Rough figures, taken from calculations and perturbed at random.

For the migration barrier (along [0 0 1]) for vacancy-mediated sulfur diffusion on the oxygen sublattice in rutile stannic oxide (#136, q = +2), the approximate DFT-r2SCAN value is about 1.92 eV.
The approximate DFT-HSE06 value of the migration barrier (in all three dimensions) for diffusion of interstitial zirconium in garnet Y3Al5O12 (#230, q = +2) (remark: At the highest saddle the closed shell isn't the lowest electronic state; If the spin changes on the way, to 2 unpaired electrons, the barrier in r2SCAN could be as low as 1.94 eV; If the spin changes on the way, to 2 unpaired electrons, the barrier in HSE06 could be as low as 2.12 eV) is 2.31 eV.
If you need the migration barrier (within the (0 0 1) plane) for diffusion of interstitial silicon in wurtzite gallium(III) nitride (#186, q = +4) (remark: In r2SCAN another form that isn't compact lies up to 0.1 eV below the one that the barrier counts from), approximate DFT-HSE06 gives 1.7 eV.
The approximate DFT-r2SCAN number for the migration barrier (along [0 0 1]) of diffusion of interstitial helium in zircon-type hafnium orthosilicate (#141, q = 0) is about 0.05 eV.
Q: What is the approximate DFT-HSE06 migration barrier (within the (0 0 1) plane) for diffusion of interstitial argon in ordered zinc-blende As2GaIn (#115, q = 0) (remark: In r2SCAN, at the highest saddle, a mostly filled level lies 0.19 eV above the host's conduction edge, so with that method's gap the defect may not hold this charge there)? A: about 1.16 eV.
According to approximate DFT-HSE06, the migration barrier (in all three dimensions) for diffusion of interstitial manganese in zinc-blende cadmium telluride (#216, q = +2, unpaired electrons: 5) (remark: The lowest form's or the saddle's largest moves, in the smaller cell and then in HSE06, add up to over 0.8 Å, so HSE06's value is less sure) equals 0.4 eV.
The migration barrier (along [1 -1 -1]) for diffusion of interstitial sulfur in rhombohedral lithium tantalate (#161, q = -2) (remark: In r2SCAN a form with the displaced host atom further from the guest, or the host further rearranged, lies up to 0.3 eV below the lowest compact form; The lowest form's or the saddle's largest moves, in the smaller cell and then in HSE06, add up to over 0.8 Å, so HSE06's value is less sure), according to approximate DFT-r2SCAN, is 0.6 eV.
For a system consisting of diffusion of interstitial tantalum in bixbyite yttria (#206, q = +5) (remark: r2SCAN's barrier changed by -0.42 eV from the smaller supercell to the larger, so it may not be converged in the cell's size; In r2SCAN a form with the displaced host atom further from the guest, or the host further rearranged, lies up to 0.8 eV below the lowest compact form), the approximate DFT-r2SCAN migration barrier (in all three dimensions) is about 1.78 eV.
The short answer is that the approximate DFT-r2SCAN migration barrier (in all three dimensions) for vacancy-mediated copper diffusion on the platinum sublattice in fcc platinum (#225) is 1.29 eV.
If approximate DFT-r2SCAN is used for diffusion of interstitial germanium in rock-salt magnesia (#225, q = 0), the resulting migration barrier (within the (1 1 1) plane) is about 0.60 eV.
The approximate DFT-HSE06 migration barrier (within the (0 0 1) plane) for diffusion of interstitial hydrogen in wurtzite beryllia (#186, q = +1) is 0.35 eV.
Estimated migration barrier (in all three dimensions) for diffusion of interstitial hydrogen in hcp cobalt (#194) (approximate DFT-r2SCAN): about 0.6 eV.
